Estimates, from a fitted model

props['ZrTa<sub>4</sub>SiN<sub>4</sub>']['ML-estimated polycrystalline Poisson's ratio'] = '0.31'